Estimated by a model fitted to DFT

Q: What does ML-r2SCAN+rVV10 give for AlSb(110) (F-43m) grown on YCrO3(001) (Pnma)?
A: The work of separation W_sep is 1.3 J m-2.

Q: What does ML-r2SCAN+rVV10 give for Gd2BiO2(101) (I4/mmm) grown on RbI(100) (Fm-3m) (remark: this method failed a lab check: work of separation)?
A: The work of separation W_sep is 0.4 J m-2.

Task: estimate the ML-r2SCAN+rVV10 result for Ti2O3(11-20) (R-3c) grown on Sn(110) (I4_1/amd).
Answer: work of separation W_sep 0.8 J m-2

Task: estimate the ML-r2SCAN+rVV10 result for PdCoO2(01-15) (R-3m) grown on GaSb(110) (F-43m) (remark: this method failed a lab check: work of separation).
Answer: work of separation W_sep 1.8 J m-2

Q: What does ML-r2SCAN+rVV10 give for PtSn(10-10) (P6_3/mmc) grown on NdGa2(10-11) (P6/mmm)?
A: The work of separation W_sep is 1.9 J m-2.

Task: estimate the ML-r2SCAN+rVV10 result for ZrSe2(0001) (P-3m1) grown on Y2GeO5(20-1) (C2/c).
Answer: work of separation W_sep 0.5 J m-2

Task: estimate the ML-r2SCAN+rVV10 result for Fddd TiGe2(111) on Fm-3m Mg2Sn(110) (remark: this method failed a lab check: work of separation).
Answer: work of separation W_sep 1.1 J m-2

Task: estimate the ML-r2SCAN+rVV10 result for Ni3P(110) (I-4) grown on BaPd(010) (Cmcm).
Answer: work of separation W_sep 1.5 J m-2

Q: What does ML-r2SCAN+rVV10 give for ScNi2(100) (Fd-3m) grown on Cs2P3(001) (Fmmm) (remark: this method failed a lab check: work of separation)?
A: The work of separation W_sep is 0.6 J m-2.

Task: estimate the ML-r2SCAN+rVV10 result for BaNbO3(111) (Pm-3m) grown on Al(110) (Fm-3m).
Answer: work of separation W_sep 2.5 J m-2

Q: What does ML-r2SCAN+rVV10 give for Nb4N5(001) (I4/m) grown on Zr2InN(0001) (P6_3/mmc)?
A: The work of separation W_sep is 3.8 J m-2.

Task: estimate the ML-r2SCAN+rVV10 result for Na(110) on V-ended V3Si(001) (A15 structure) (remark: this method has passed no lab check, and failed one on pairs that react).
Answer: work of separation W_sep 1.1 J m-2

Task: estimate the ML-r2SCAN+rVV10 result for Sb(0001)/CaMoO4(112) (remark: this method failed a lab check: a work of adhesion's change between two substrates).
Answer: work of separation W_sep 0.3 J m-2

Task: estimate the ML-r2SCAN+rVV10 result for Nb3Sn(110) (Pm-3n) grown on LaAlO3(110) (Pm-3m) (remark: this method failed a lab check: work of separation).
Answer: work of separation W_sep 2.2 J m-2

Q: What does ML-r2SCAN+rVV10 give for Al(111)/TiN(001) (remark: this method has passed no lab check, and failed one on pairs that react)?
A: The work of separation W_sep is 1.3 J m-2.

Q: What does ML-r2SCAN+rVV10 give for Ti3Ge(101) (I-4) grown on AlB2(0001) (P6/mmm)?
A: The work of separation W_sep is 4.7 J m-2.

Task: estimate the ML-r2SCAN+rVV10 result for Rh(001)/Pd2Si(0001) (remark: this method has passed no lab check, and failed one on pairs that react).
Answer: work of separation W_sep 3.7 J m-2

Task: estimate the ML-r2SCAN+rVV10 result for LiPd(10-10) (P-6m2) grown on KNO3(11-20) (R3m) (remark: this method failed a lab check: work of separation).
Answer: work of separation W_sep 0.7 J m-2

Task: estimate the ML-r2SCAN+rVV10 result for Cr3C(010) (Pnma) grown on GeSe(100) (Pnma) (remark: this method failed a lab check: work of separation).
Answer: work of separation W_sep 3.1 J m-2

Q: What does ML-r2SCAN+rVV10 give for NaInS2(10-14) (R-3m) grown on BaO(100) (Fm-3m)?
A: The work of separation W_sep is 0.9 J m-2.

Q: What does ML-r2SCAN+rVV10 give for Sr3SnO(100) (Pm-3m) grown on W(110) (Im-3m)?
A: The work of separation W_sep is 2.1 J m-2.

Q: What does ML-r2SCAN+rVV10 give for Ni(001) on PdSi(011) (MnP structure) (remark: this method has passed no lab check, and failed one on pairs that react)?
A: The work of separation W_sep is 3.7 J m-2.

Q: What does ML-r2SCAN+rVV10 give for P6/mmm YGa2(0001) on Fm-3m CeO2(111) (remark: this method failed a lab check: work of separation)?
A: The work of separation W_sep is 2.4 J m-2.

Q: What does ML-r2SCAN+rVV10 give for Co(10-11) (P6_3/mmc) grown on In(001) (I4/mmm)?
A: The work of separation W_sep is 2.3 J m-2.